Output of a DFT surrogate for real and hypothetical materials (not calculations).

Within ML-r2SCAN, Ho2Si3Sn2Zr (Cmcm) (remark: 4f levels left out) is found to have a predicted band gap of 0.00 eV.

Within ML-r2SCAN+rVV10, K2PdSeTe (Imm2) is found to have a CBM effective mass of 0.57 m0.

Al5CRbSe6 (F-43m) was studied in ML-r2SCAN (remark: without LO-TO splitting), where its maximum zone-center phonon frequency (no LO-TO splitting) equals 591 cm^-1.

BFTe (C2/m) was studied in ML-HSE06, where its predicted band gap equals 1.93 eV.

amorphous Sb52Te8S33Si7 was studied in ML-r2SCAN+rVV10 (remark: a learned potential made the glass), where its modulus of elasticity equals 22.8 GPa.

Within ML-r2SCAN, the (101) surface plane of AgCdLaS2Te (Pnma) is found to have an E_vac − E_VBM of 5.25 eV.

I6Mg2Sn (P-31m) was studied in ML-r2SCAN+rVV10, where its G equals 9.4 GPa.

Within ML-r2SCAN, Mg8PRh29Sc35 (P4/mmm) is found to have a ΔHf of -0.88 eV atom⁻¹.